Source of all values: a machine-learned model estimating the named method's output, not calculations or measurements. Some random noise has been added.

With estimated r2SCAN, the dopant segregation energy (best interface site relative to the semiconductor interior, negative if the interface is preferred) for a single Al atom replacing Ge at an interface site in the Os (hcp)/Ge(111) stack (remark: an idealized interface) is -0.66 eV.
Note on the N interstitial where Hf4CuSi4 (relaxed from COD 7213544) meets Si(001) (remark: an idealized interface): segregation energy (final minus initial energy as the dopant leaves the semiconductor interior for the best interface site) with estimated r2SCAN is -2.4 eV.
The estimated r2SCAN data give the bulk-to-interface transfer energy (dopant energy at the best interface site minus that in the semiconductor) for one Cr atom in an interstitial position at the Yb3Ge5 (AlB2 type with ordered vacancies)/Si(111) interface (remark: an idealized interface) as -1.0 eV.
Estimated HSE06 defect binding energy (pair and separate parts all uncharged, positive means bound) for the nearest-neighbour pair of S at an interstitial site and the Li_Si substitutional defect in Si (Fd-3m): 3.27 eV.
What does estimated r2SCAN give for the relaxed separation work (lower of the values for leaving the impurity on the film or on the substrate) of a film of Ag(111) on Mo-ended Mo3Si(001) (A15 structure) with 2.1e14 O atoms per square centimetre at the interface (remark: not checked against measurements)? 1.4 J/m2.
For reference, the estimated r2SCAN relaxed interfacial work of separation for the TiN(001)-on-SiO2(001) (α-cristobalite structure) interface carrying S at 0.60 monolayer coverage (remark: not checked against measurements) is 0.5 J/m2.
Estimated HSE06 puts the binding energy (neutral pair relative to its separate neutral parts, positive if bound) for a pair of adjacent defects in rutile GeO2 comprising substitutional S on the O site and a single Si atom replacing Ge at 0.77 eV.
The estimated r2SCAN work of separation (relaxed, with the impurity staying on whichever surface gives the lower energy) for Mo2C(110) (ζ-Fe2N structure) covered first with a sheet density of 4.2e14 Si atoms per cm² and then with Al(001) (remark: not checked against measurements) is about 2.53 J/m².
